| formula | symmetry | theory | ionization potential (IP) [eV] |
|---|---|---|---|
| GaO₃Sc(010) surface | #33 | ML-r2SCAN+rVV10 | 7.1 |
| HgSTeZn(112̄0) surface | #160 | ML-r2SCAN+rVV10 | 5.4 |